Estimates for ideal, clean interfaces

Within surrogate r2SCAN+rVV10, a P4/mmm CuAu(110)/R32 Ni3Se2(10-11) stack is found to have a work of separation of 1.61 J/m^2. Within surrogate r2SCAN+rVV10, Fm-3m Ag(110) on I4mm BaSrTi2O6(110) [perovskite (100)] (remark: this method failed a lab check: work of separation) is found to have a work of separation of 1.13 J/m^2. a P-62m Pd2Si(0001)/P6_3/mmc BN(0001) stack was studied in surrogate r2SCAN+rVV10 (remark: this method failed a lab check: work of separation), where its work of separation equals 0.52 J/m^2. a C2/m TaAs2(20-1)/R3m BaTiO3(11-20) stack was studied in surrogate r2SCAN+rVV10 (remark: this method failed a lab check: work of separation), where its work of separation equals 0.82 J/m^2. Within surrogate r2SCAN+rVV10, an I4/mcm Zr2Si(001)/F-43m CdTe(110) stack (remark: this method failed a lab check: work of separation) is found to have a work of separation of 2.05 J/m^2. Within surrogate r2SCAN+rVV10, a Pm-3m FeRh(110)/Pm-3m YPt3(110) stack is found to have a work of separation of 4.38 J/m^2. Within surrogate r2SCAN+rVV10, a Cmc2_1 Cs2Se3(010)/I-4 ZnIn2Se4(100) stack is found to have a work of separation of 0.24 J/m^2. a P4/mcc TaTe4(100)/P4_2/mnm TiO2(110) stack was studied in surrogate r2SCAN+rVV10 (remark: this method failed a lab check: work of separation), where its work of separation equals 0.37 J/m^2. Within surrogate r2SCAN+rVV10, Pmn21 TaIrTe4(001) on P63/mcm Ti5Si3(0001) is found to have a work of separation of 1.67 J/m^2. a P6_3/mmc Cd(0001)/Pm-3m NbIr3(110) stack was studied in surrogate r2SCAN+rVV10, where its work of separation equals 3.2 J/m^2. an I4/mmm VNi3(112)/Pm-3m PrB6(111) stack was studied in surrogate r2SCAN+rVV10, where its work of separation equals 3.22 J/m^2. a P6_3/mcm Ti5Si3(10-10)/P4/mbm V3B2(110) stack was studied in surrogate r2SCAN+rVV10, where its work of separation equals 5.96 J/m^2.